Estimates, from a fitted model

Table. ML-estimated highest phonon frequency [cm⁻¹].
TaSi = 467
Ag$_{2}$Se$_{0.51}$S$_{0.49}$ = 273
SmNaSiO$_{4}$ = 943
Mg$_{5}$SrAs$_{4}$ = 288
PtCd$_{4}$S$_{5}$ = 325
Mn$_{0.97}$Pt$_{0.03}$S$_{2}$ (space group P4$_{2}$/mnm, no. 136) = 465
Pb$_{2}$AgKBr$_{6}$ = 159
CdBr$_{2}$O$_{6}$ = 839
Al$_{2}$CdSe$_{0.1}$S$_{3.9}$ = 453
Cr$_{2}$AgK$_{3}$O$_{8}$ = 935
LiNiAs (space group P4/nmm) = 341
Ga$_{4}$In$_{2}$Mn$_{2}$Te$_{3}$Se$_{10}$ = 264
NbYSiBr$_{5}$ = 417
TiH$_{4}$ (space group Pa$\bar{3}$, no. 205) = 1755
Sm0.95Pr0.05FeO3 = 645
Sn$_{3}$AsO$_{5}$F = 809
Cu$_{3}$Ta$_{4}$Se$_{16}$ = 268
Zn$_{2}$K$_{2}$Te$_{3}$O$_{9}$ = 762
MnTi$_{3}$C$_{2}$ = 655
InGdTe$_{3}$ (space group P6$_{3}$cm, no. 185) = 185
TeAsP = 380
Re$_{2}$Ni$_{2}$S$_{7}$ (space group Fd$\bar{3}$m, no. 227) = 426
Ba$_{2}$Se$_{4}$Si = 431
Mg0.06Zr0.94 = 210
Nb3OTe6 = 477
CrPbS4 = 466
TbEuO3 (space group P63cm) = 585
Cs2N2O(AsO4)2 (space group P-1) = 1329
Cd$_{3}$CrMg$_{2}$SbSe$_{8}$ = 300
Co$_{4}$Er$_{6}$Ge$_{8}$O$_{29}$ = 851
NbO$_{6}$PrSr$_{2}$ = 751
Mg$_{0.83}$Zn$_{0.17}$Se = 316